# Neural-network predictions

We ran ML-HSE06 on amorphous Y44S32Mg16Ti8 oxide (remark: a learned potential made the glass) and found that its predicted energy gap including band tails is 4.70 eV.
When amorphous As24Te76 is calculated with ML-r2SCAN+D3 (remark: a learned potential made the glass), the predicted band gap excluding tail states is 0.90 eV.
We ran ML-HSE06 on amorphous Si81Ta13Al6 oxynitride with 35% N (remark: a learned potential made the glass) and found that its predicted energy gap including band tails is 3.47 eV.
We ran ML-HSE06 on amorphous S43Sc43Mg10Al4 oxide (remark: a learned potential made the glass) and found that its predicted energy gap including band tails is 5.44 eV.
When amorphous Ga–Ge–Te (12 at.% Ga, 17 at.% Ge and 71 at.% Te) is calculated with ML-HSE06 (remark: a learned potential made the glass), the predicted band gap excluding tail states is 1.28 eV.
We ran ML-HSE06 on amorphous SrSiYON (24.2 at.% Sr, 15.8 at.% Si, 4 at.% Y, 44.9 at.% O and 11.2 at.% N) (remark: a learned potential made the glass) and found that its predicted energy gap including band tails is 3.62 eV.
When amorphous silicon tantalum titanium oxide (Ta/(Si+Ta+Ti) = 0.21, Ti/(Si+Ta+Ti) = 0.08) is calculated with ML-HSE06 (remark: a learned potential made the glass), the predicted energy gap including band tails is 5.13 eV.
When amorphous Si61Al39 oxynitride with 37% N is calculated with ML-r2SCAN (remark: a learned potential made the glass), the predicted energy gap including band tails is 3.57 eV.
We ran ML-HSE06 on amorphous silicon yttrium aluminum oxide (Y/(Si+Y+Al) = 0.33, Al/(Si+Y+Al) = 0.29) (remark: a learned potential made the glass) and found that its predicted energy gap including band tails is 5.65 eV.
When amorphous silicon aluminum lanthanum oxide (Al/(Si+Al+La) = 0.39, La/(Si+Al+La) = 0.06) is calculated with ML-r2SCAN (remark: a learned potential made the glass), the predicted energy gap including band tails is 4.33 eV.
When amorphous Mg–Ge–Sb–Se–S (9 at.% Mg, 22 at.% Ge, 12 at.% Sb, 28 at.% Se and 29 at.% S) is calculated with ML-HSE06 (remark: a learned potential made the glass), the predicted band gap excluding tail states is 2.42 eV.
When amorphous As14Ge7Si11Te68 is calculated with ML-r2SCAN+D3 (remark: a learned potential made the glass), the predicted band gap excluding tail states is 1.06 eV.
When amorphous Ge39As28Se33 is calculated with ML-HSE06 (remark: a learned potential made the glass), the predicted band gap excluding tail states is 1.65 eV.
When amorphous SiYTiON (24.7 at.% Si, 7.4 at.% Y, 4.8 at.% Ti, 49.2 at.% O and 13.9 at.% N) is calculated with ML-HSE06 (remark: a learned potential made the glass), the predicted energy gap including band tails is 3.57 eV.
We ran ML-r2SCAN on amorphous yttrium silicon aluminum oxide (Si/(Y+Si+Al) = 0.41, Al/(Y+Si+Al) = 0.14) (remark: a learned potential made the glass) and found that its predicted energy gap including band tails is 4.59 eV.
We ran ML-r2SCAN on amorphous SiTaON (24.1 at.% Si, 11.3 at.% Ta, 40.7 at.% O and 23.9 at.% N) (remark: a learned potential made the glass) and found that its predicted energy gap including band tails is 2.37 eV.
When amorphous aluminum silicon yttrium oxide (Si/(Al+Si+Y) = 0.31, Y/(Al+Si+Y) = 0.16) is calculated with ML-HSE06 (remark: a learned potential made the glass), the predicted energy gap including band tails is 5.56 eV.
We ran ML-HSE06 on amorphous SiScON (26.6 at.% Si, 10.9 at.% Sc, 48.8 at.% O and 13.8 at.% N) (remark: a learned potential made the glass) and found that its predicted energy gap including band tails is 4.46 eV.
We ran ML-HSE06 on amorphous AlTaSrON (21.2 at.% Al, 12.5 at.% Ta, 2.9 at.% Sr, 58.3 at.% O and 5.1 at.% N) (remark: a learned potential made the glass) and found that its predicted energy gap including band tails is 4.41 eV.
We ran ML-r2SCAN on amorphous SiAlYON (16.1 at.% Si, 12.6 at.% Al, 10.6 at.% Y, 47.9 at.% O and 12.7 at.% N) (remark: a learned potential made the glass) and found that its predicted energy gap including band tails is 3.64 eV.
We ran ML-r2SCAN on amorphous SiYON (31.1 at.% Si, 7.3 at.% Y, 38.2 at.% O and 23.4 at.% N) (remark: a learned potential made the glass) and found that its predicted energy gap including band tails is 3.55 eV.
When amorphous yttrium gallium zinc oxide (Ga/(Y+Ga+Zn) = 0.34, Zn/(Y+Ga+Zn) = 0.16) is calculated with ML-r2SCAN (remark: a learned potential made the glass), the predicted energy gap including band tails is 3.56 eV.
We ran ML-HSE06 on amorphous silicon yttrium tantalum oxide (Y/(Si+Y+Ta) = 0.37, Ta/(Si+Y+Ta) = 0.17) (remark: a learned potential made the glass) and found that its predicted energy gap including band tails is 5.30 eV.
We ran ML-r2SCAN on amorphous yttrium aluminum silicon strontium oxide (Al/(Y+Al+Si+Sr) = 0.23, Si/(Y+Al+Si+Sr) = 0.16, Sr/(Y+Al+Si+Sr) = 0.16) (remark: a learned potential made the glass) and found that its predicted energy gap including band tails is 4.22 eV.
We ran ML-HSE06 on amorphous silicon aluminum titanium oxide (Al/(Si+Al+Ti) = 0.11, Ti/(Si+Al+Ti) = 0.04) (remark: a learned potential made the glass) and found that its predicted energy gap including band tails is 5.10 eV.
When amorphous Ga8Si9As10Te66Se7 is calculated with ML-HSE06 (remark: a learned potential made the glass), the predicted band gap excluding tail states is 1.42 eV.
When amorphous yttrium aluminum silicon oxide (Al/(Y+Al+Si) = 0.28, Si/(Y+Al+Si) = 0.26) is calculated with ML-r2SCAN (remark: a learned potential made the glass), the predicted energy gap including band tails is 4.48 eV.
When amorphous silicon magnesium scandium oxide (Mg/(Si+Mg+Sc) = 0.31, Sc/(Si+Mg+Sc) = 0.31) is calculated with ML-HSE06 (remark: a learned potential made the glass), the predicted energy gap including band tails is 5.49 eV.
We ran ML-r2SCAN+D3 on amorphous Sb11Ge17Se54S18 (remark: a learned potential made the glass) and found that its predicted band gap excluding tail states is 1.77 eV.
We ran ML-r2SCAN on amorphous Al63La22Si15 oxide (remark: a learned potential made the glass) and found that its predicted energy gap including band tails is 4.25 eV.
When amorphous GeSrTaON (22.7 at.% Ge, 9.2 at.% Sr, 4.8 at.% Ta, 57 at.% O and 6.3 at.% N) is calculated with ML-HSE06 (remark: a learned potential made the glass), the predicted energy gap including band tails is 4.13 eV.
When amorphous S76Mg24 oxynitride with 23% N is calculated with ML-r2SCAN (remark: a learned potential made the glass), the predicted energy gap including band tails is 3.32 eV.